# Machine-learning estimates for materials that may not exist

Calculations on magnesium replacing gallium in tetragonal Ga2TeS2 in No. 109 with ML-r2SCAN+rVV10 with HSE06 band edges (remark: further charges may be stable) yield a trap level E_t − E_v (−/0) of 0.65 eV.

With ML-r2SCAN with HSE06 band edges, we obtain for a vacant silicon site in monoclinic Ag2CdSiSe3S in No. 8 (remark: further charges may be stable) a trap level E_t − E_v (−/0) of 0.95 eV.

With ML-r2SCAN with HSE06 band edges, we obtain for a vacant vanadium site in hexagonal vanadium ditelluride in No. 194 (remark: further charges may be stable) a trap level E_t − E_v (−/0) of 0.35 eV.

With ML-r2SCAN with HSE06 band edges, we obtain for chlorine replacing oxygen in orthorhombic Al2Te3O12 in No. 60 (remark: further charges may be stable) a trap level E_t − E_v (−/0) of 3.03 eV.

Calculations on magnesium replacing scandium in cubic Sc2GeSe4 in No. 227 with ML-HSE06 (remark: further charges may be stable) yield a trap level E_t − E_v (−/0) of 0.01 eV.

With ML-r2SCAN+rVV10 with HSE06 band edges, we obtain for the hydrogen interstitial in orthorhombic calcium gallium antimonide Ca5Ga2Sb6 in No. 55 (remark: further charges may be stable) a trap level E_t − E_v (−/0) of 0.15 eV.

Calculations on N on O's site in Ca4Al2Si2O11 in C2 with ML-HSE06 (remark: further charges may be stable) yield a trap level E_t − E_v (−/0) of 1.68 eV.

With ML-HSE06, we obtain for Gd on Bi's site in BiScO4 in Cmmm (remark: further charges may be stable; 4f levels left out) a trap level E_t − E_v (−/0) of 0.62 eV.

With ML-DD-RSH-CAM, we obtain for Mg on Ga's site in Ga4SbAs3 in P-43m (remark: further charges may be stable) a trap level E_t − E_v (−/0) of 0.01 eV.

With ML-HSE06, we obtain for magnesium replacing gallium in cubic ordered Ga0.75Al0.25Sb in No. 215 (remark: further charges may be stable) a trap level E_t − E_v (−/0) of 0.02 eV.

With ML-r2SCAN+rVV10 with HSE06 band edges, we obtain for hydrogen replacing tin in orthorhombic barium zinc tin sulfide BaZnSnS4 in No. 43 (remark: further charges may be stable) a trap level E_t − E_v (−/0) of 2.11 eV.

Calculations on nitrogen replacing selenium in tetragonal copper aluminum tin selenide CuAlSnSe4 in No. 82 with ML-DD-RSH-CAM (remark: further charges may be stable) yield a trap level E_t − E_v (−/0) of 1.46 eV.